Within ML-r²SCAN+rVV10, Te₇₀Hf₁₈Sb₁₂ glass (remark: a learned potential made the glass) is found to have a mass density (ρ) of 6.52 g cm⁻³. Ge₆₁S₂₆Te₇Se₆ glass was studied in ML-r²SCAN+rVV10 (remark: a learned potential made the glass), where its mass density (ρ) equals 4.46 g cm⁻³. SiO₂–B₂O₃–GeO₂ glass (62.3 mol% SiO₂, 29.9 mol% B₂O₃, 7.8 mol% GeO₂) was studied in ML-r²SCAN+rVV10 (remark: a learned potential made the glass), where its mass density (ρ) equals 2.13 g cm⁻³. Within ML-r²SCAN+rVV10, P₄₁Sb₃₃As₁₇Ge₉ glass (remark: a learned potential made the glass) is found to have a mass density (ρ) of 4.71 g cm⁻³. Within ML-r²SCAN+rVV10, Ni₅₇Se₄₃ glass (remark: a learned potential made the glass) is found to have a mass density (ρ) of 6.47 g cm⁻³. Within ML-r²SCAN+rVV10, Se₇₅Te₁₃As₁₂ glass (remark: a learned potential made the glass) is found to have a mass density (ρ) of 4.52 g cm⁻³. Fe₅₃B₃₂Si₁₅ glass was studied in ML-r2SCAN meta-GGA (remark: a learned potential made the glass), where its mass density (ρ) equals 6.43 g cm⁻³. Within ML-r²SCAN+rVV10, Se₇₀Te₁₆Ge₁₄ glass (remark: a learned potential made the glass) is found to have a mass density (ρ) of 4.50 g cm⁻³. Within ML-r2SCAN meta-GGA, amorphous Ti33Zr19B18Si30 (remark: a learned potential made the glass) is found to have a mass density (ρ) of 4.81 g cm⁻³. amorphous Ta61Al29Si10 oxide was studied in ML-r²SCAN+rVV10 (remark: a learned potential made the glass), where its mass density (ρ) equals 6.07 g cm⁻³. Within ML-r²SCAN+rVV10, ZnO-Ga₂O₃-GeO₂ glass (molar ratio 90.6:4.2:5.2) (remark: a learned potential made the glass) is found to have a mass density (ρ) of 5.41 g cm⁻³. Within ML-r²SCAN+rVV10, Ta₂O₅–HfO₂–ZrO₂ glass (39.9 mol% Ta₂O₅, 37.8 mol% HfO₂, 22.4 mol% ZrO₂) (remark: a learned potential made the glass) is found to have a mass density (ρ) of 7.83 g cm⁻³.